Sr4Cu2AsP3S2 [P-1] by ML-r²SCAN → ω_max 403 cm-1
Fe3Y3Si2 [Fm-3m] by ML-r²SCAN → ω_max 319 cm-1
TaMnBaO6 [P-1, triclinic] by ML-r²SCAN → ω_max 788 cm-1
HgMgCa4As4 [P2_1, monoclinic] by ML-r²SCAN → ω_max 307 cm-1
Zn3Al2Mg3Y2 [Cm, monoclinic] by ML-r²SCAN → ω_max 308 cm-1
AgC3O3N2H3S [P2_1/c, monoclinic] by ML-r²SCAN → ω_max 3338 cm-1
CuCo2TiO4F [P-1, triclinic] by ML-r2SCAN+U+rVV10 → ω_max 762 cm-1
FeSiAs3O11 [R-3c, rhombohedral] by ML-r2SCAN+U → ω_max 1056 cm-1
PdGa3Co4 [R3m, rhombohedral] by ML-r²SCAN → ω_max 279 cm-1
C6H4CaN6O2 [P21/m] by ML-r2SCAN+rVV10 → ω_max 3359 cm-1
MnRb2Se2 [Ibam, orthorhombic] by ML-r2SCAN+rVV10 → ω_max 238 cm-1
K2NiF4-type MnSr2O4 by ML-r2SCAN+U → ω_max 726 cm-1
MoBaO4 [I4_1/a, tetragonal] by ML-r²SCAN → ω_max 902 cm-1
LaTc3Ni3GeRu [Immm, orthorhombic] by ML-r²SCAN → ω_max 311 cm-1
BiFeAs2O6 [C2/c, monoclinic] by ML-r2SCAN+U+rVV10 → ω_max 780 cm-1
K2Sr2C3O9 [I2_13, cubic] by ML-r²SCAN → ω_max 1539 cm-1